Estimates for ideal, clean interfaces

According to surrogate r²SCAN+rVV10, I4/mmm KAgO(110) on R-3m Sr2NBr(0001) has a work of separation of 0.28 J/m².
According to surrogate r²SCAN+rVV10, Cr(110) [Im-3m] covered by Co2Si(101) [Pnma] has a work of separation of 4.84 J/m².
According to surrogate r²SCAN+rVV10, Ti6Ge5(010) [Ibam] covered by Mg(0001) [P6_3/mmc] has a work of separation of 1.74 J/m².
According to surrogate r²SCAN+rVV10, the Ta(110)/B-ended aluminium diboride-structured ZrB2(0001) interface (remark: this method has passed no lab check, and failed one on pairs that react) has a work of separation of 7.47 J/m².
At the surrogate r²SCAN+rVV10 level, La(100) [Fm-3m] covered by Ir2P(100) [Fm-3m] shows a work of separation of 4.53 J/m².
At the surrogate r²SCAN+rVV10 level, Ca2Si(011) [Pnma] covered by Ti5Si3(10-10) [P6_3/mcm] (remark: this method failed a lab check: work of separation) shows a work of separation of 2.13 J/m².
According to surrogate r²SCAN+rVV10, Pd2Ge(10-10) [P-62m] covered by Zr5Te4(110) [I4/m] has a work of separation of 1.75 J/m².
According to surrogate r²SCAN+rVV10, FeF2(101) [P4_2/mnm] covered by Si2N2O(100) [Cmc2_1] has a work of separation of 2.54 J/m².